Estimates, from a fitted model

Columns: ML-estimated electrical resistivity [μΩ-cm]; ML-estimated total thermal conductivity [W/(m K)]; ML-estimated Debye temperature [K]; ML-estimated bulk modulus [GPa]
Al2Nb, 40, 25.7, 526, 141
Ce3Y0.1In0.9O0.87, 78, 4.77, 213, 66
Immm Eu2Pt2C, 150, 4.67, 202, 101
Hf0.99Fe0.01, 39, 23.0, 241, 112
Ru2HfGa, 27, 32.2, 374, 231
Ag0.9Si0.1, 10, 71, 210, 101
Cu(PrTe)2, 110, 5.9, 203, 56
Ta2AlO, 79, 14.3, 323, 236
CuPb, 15, 49.6, 176, 65
P6_3/m K1.8Mo5.88Hf0.12Se6, 110, 2.54, 203, 34.9
O2Tm3Ge3, 100, 9.5, 294, 97
CeSi2Ge2, 45, 19.2, 323, 86
LaNi9.69Si3.31, 73, 12.7, 407, 165
I4/mmm Mn2Ag, 23, 35.5, 320, 88
Y(Cu2Si)2, 32, 25.5, 419, 124
Fe2Ti7O6, 200, 4.35, 568, 188
Ta0.3Nb0.7Te2, 170, 3.41, 179, 44.0
Sc2InGe, 56, 15.9, 332, 80
Na0.97Al0.98Si1.03Ga0.014, 1800, 4.12, 375, 41.5
YCd5Ir, 31, 24.8, 226, 83
CeTe3Au, 190, 0.69, 163, 47.6
P63/mcm Ca5MnZn3, 45, 14.4, 256, 31.2
BaFe2Sn2, 250, 2.04, 228, 54
Fe2B0.95Si0.05, 59, 20.7, 604, 225